Machine-learning estimates, not calculations

orthorhombic MgSiN$_{2}$(100) on Ruddlesden-Popper Ba$_{2}$ZrS$_{4}$(001) was studied in ML-r2SCAN+rVV10, where its work of separation equals 1.35 J/m².
D03 Fe$_{3}$Si(111) on cubic ScSb(100) was studied in ML-r2SCAN+rVV10, where its work of separation equals 2.08 J/m².
Within ML-r2SCAN+rVV10, L10 NbIr(100) on Mn5Si3-type Y$_{5}$Si$_{3}$(10$\bar{1}$0) is found to have a work of separation of 4.41 J/m².
Within ML-r2SCAN+rVV10, hexagonal SrPd$_{5}$(0001) on L12 NbRh$_{3}$(110) is found to have a work of separation of 4.45 J/m².
Within ML-r2SCAN+rVV10, tetragonal MoO$_{2}$(100) on cubic BeSe(100) (remark: this method failed a lab check: work of separation) is found to have a work of separation of 1.46 J/m².
Within ML-r2SCAN+rVV10, Fm-3m NbN(100) on P63/mmc Ti2InN(0001) is found to have a work of separation of 3.71 J/m².
cubic ScSb(100) on trigonal MgI$_{2}$(0001) was studied in ML-r2SCAN+rVV10 (remark: this method failed a lab check: work of separation), where its work of separation equals 0.16 J/m².
orthorhombic Pd$_{3}$S(001) on cubic La$_{2}$Hf$_{2}$O$_{7}$(110) was studied in ML-r2SCAN+rVV10 (remark: this method failed a lab check: work of separation), where its work of separation equals 0.92 J/m².
Within ML-r2SCAN+rVV10, tetragonal CuAu(101) on fcc Cu(100) is found to have a work of separation of 2.92 J/m².
Cmcm CsCuO(100) on R-3c Al2O3(01-12) was studied in ML-r2SCAN+rVV10, where its work of separation equals 1.02 J/m².
Within ML-r2SCAN+rVV10, P42/n Nb3Si(100) on R-3m BaGeF6(10-10) (remark: this method failed a lab check: work of separation) is found to have a work of separation of 1.18 J/m².
orthorhombic PdGe(011) on orthorhombic La$_{3}$TaO$_{7}$(001) was studied in ML-r2SCAN+rVV10 (remark: this method failed a lab check: work of separation), where its work of separation equals 1.1 J/m².
Within ML-r2SCAN+rVV10, tetragonal MoSi$_{2}$(110) on hexagonal Hf$_{2}$S(0001) is found to have a work of separation of 4.14 J/m².
hexagonal Na$_{3}$Sb(0001) on γ-AgI(100) was studied in ML-r2SCAN+rVV10, where its work of separation equals 0.65 J/m².
monoclinic BiSe$_{2}$(10$\bar{1}$) on cubic Ge(111) was studied in ML-r2SCAN+rVV10, where its work of separation equals 1.53 J/m².
cubic VN(100) on hexagonal Cr$_{2}$AlC(0001) was studied in ML-r2SCAN+rVV10, where its work of separation equals 3.33 J/m².
YTaO$_{4}$(010) (M′-fergusonite structure) with a K(110) overlayer was studied in ML-r2SCAN+rVV10 (remark: this method failed a lab check: a work of adhesion's change between two substrates), where its work of separation equals 0.64 J/m².
Within ML-r2SCAN+rVV10, SnSe(100) [Pnma] on rhombohedral Bi$_{2}$Se$_{3}$(0001) is found to have a work of separation of 0.29 J/m².
YVO$_{4}$(110) (zircon structure) with an Al(001) overlayer was studied in ML-r2SCAN+rVV10 (remark: this method failed a lab check: a work of adhesion's change between two substrates), where its work of separation equals 0.91 J/m².
trigonal TiTe$_{2}$(0001) on rock-salt HoS(100) was studied in ML-r2SCAN+rVV10, where its work of separation equals 0.84 J/m².
Within ML-r2SCAN+rVV10, Fm-3m Ir(110) on R-3m PtCoO2(01-12) is found to have a work of separation of 3.15 J/m².
Within ML-r2SCAN+rVV10, monoclinic NdSe$_{2}$(100) on cubic PbS(100) is found to have a work of separation of 0.83 J/m².
Within ML-r2SCAN+rVV10, cubic Cu$_{3}$Au(111) on trigonal Ti$_{2}$O(0001) is found to have a work of separation of 4.04 J/m².
tetragonal TiAlN$_{2}$(001) [rock salt (100)] on cubic LaMg$_{2}$(100) was studied in ML-r2SCAN+rVV10, where its work of separation equals 1.4 J/m².
Within ML-r2SCAN+rVV10, cubic HfO$_{2}$(111) on c-BN(110) is found to have a work of separation of 1.35 J/m².
Within ML-r2SCAN+rVV10, fcc Cu(111) on rhombohedral RbHoS$_{2}$(11$\bar{2}$0) (remark: this method failed a lab check: work of separation) is found to have a work of separation of 1.07 J/m².
P63/mmc Mo2GaC(10-12) on Cmcm CaSO4(001) was studied in ML-r2SCAN+rVV10 (remark: this method failed a lab check: work of separation), where its work of separation equals 0.61 J/m².
Within ML-r2SCAN+rVV10, cubic TiN(100) on orthorhombic Mg$_{2}$SiO$_{4}$(100) (remark: this method failed a lab check: work of separation) is found to have a work of separation of 1.17 J/m².
Ag2BaSnSe4(001) grown on BaTiF6(01-12) was studied in ML-r2SCAN+rVV10, where its work of separation equals 0.54 J/m².
Within ML-r2SCAN+rVV10, β-Ta$_{2}$N(0001) on cubic YbHg(111) is found to have a work of separation of 2.75 J/m².
R-3m PtCoO2(01-12) on C2/m SrBi2O4(100) was studied in ML-r2SCAN+rVV10 (remark: this method failed a lab check: work of separation), where its work of separation equals 0.67 J/m².
Within ML-r2SCAN+rVV10, rhombohedral PdCoO$_{2}$(01$\bar{1}$2) on fcc Pd(110) is found to have a work of separation of 2.24 J/m².